These notes report only estimates from a machine-learned model of what the named methods would give, not calculations or measurements. Some random noise has been added.

If ML-r2SCAN is used for the TiNi2Ga/Ge(110) interface with a substitutional Sb atom (remark: an idealized interface), the resulting segregation energy (final minus initial energy as the dopant leaves the semiconductor interior for the best interface site) is -1.06 eV.
The table lists the ML-HSE06 pair binding strength (energy by which the neutral pair lies below its separate neutral constituents) for a pair of adjacent defects in GaP comprising the Y-on-Ga substitution and a single H atom replacing P as 1.5 eV.
Note on the nearest-neighbour pair of a vacant Ca site and La on the Ca sublattice in fluorite CaF2 (remark: all defects neutral): pairwise binding energy with ML-HSE06 is 6.52 eV.
Q: What is the ML-HSE06 defect-pair binding energy (all species neutral, positive for attraction) for a pair of adjacent defects in Ge comprising substitutional Ni on the Ge site and a substitutional Zn atom? A: about 0.3 eV.
For the interstitial binding energy (relative to the existing neutral cluster and a distant neutral interstitial, positive if bound) of the defect in silicon made by adding the O_i defect to the vacancy-centred Se2V cluster, ML-HSE06 yields about 2.8 eV.
Estimated segregation energy (best interface site versus semiconductor bulk, negative values favour pile-up) for substitutional Mg located at the Ge(111)/NiGe boundary (remark: an idealized interface) (ML-r2SCAN): -1.49 eV.
If you need the binding energy (energy released when two neutral defects form a neutral pair) for the Li_i defect directly beside the As_C substitutional defect in SiC (P63mc), ML-HSE06 gives 0.6 eV.
For the Nb interstitial at the plane of contact between Cr and SiGe(110) (remark: an idealized interface), the segregation energy per dopant atom expected from ML-r2SCAN is -2.11 eV.
For interstitial vanadium next to H at an interstitial site in orthorhombic Si2N2O, the pair dissociation energy (energy needed to split the neutral pair into isolated neutral defects) expected from ML-HSE06 is 2.7 eV.
The short answer is that the ML-r2SCAN+rVV10 relaxed work of separation (impurity left on the energetically preferred surface) for Ta-ended TaN(0001) (ε-TaN structure) covered first with 12.9 atoms of C per square nanometre and then with Ag(111) (remark: this method has passed no lab check, and failed one on pairs that react) is about 1.22 J/m².
In this work, the relaxed film-substrate work of separation for the interface between Bi(0001) and MnP-type NiGe(011) containing 4.2e14 S atoms per square centimetre (remark: this method has passed no lab check, and failed one on pairs that react) at the ML-r2SCAN+rVV10 level is 1.0 J/m2.
For the defect-defect binding energy for a complex of an extra Zr atom on the monolayer and a single vanadium adatom at nearest-neighbour separation in monolayer WS2 (remark: all defects neutral), the ML-HSE06 value is about 2.38 eV.
Our ML-HSE06 estimate of the neutral complex binding energy for a complex of a single Ag interstitial and a single Ru atom replacing Ti at nearest-neighbour separation in rutile TiO2 is 2.62 eV.
